PtTe₂ (0001) on a cubic GeTe (100) substrate; ML-r2SCAN+rVV10 with HSE06 band edges (remark: this method failed a lab check); electron barrier: 0.3 eV
Ge₂ZrRh [P6₃/mmc, #194], Ge–Rh antisite pair, charge: 0; ML-r²SCAN; energy to exchange two nearby atoms: 1.6 eV
InAs/In0.8125Ga0.1875As0.75Sb0.25 on InAs0.5625P0.4375(001); ML-HSE06+SOC (remark: this method failed a lab check); hole barrier from the first layer into the second: -0.3 eV
sodium lithium beryllium arsenide (NaLiBe₂As₂) [P4/nmm, #129]; ML-HSE06; predicted band gap: 1.7 eV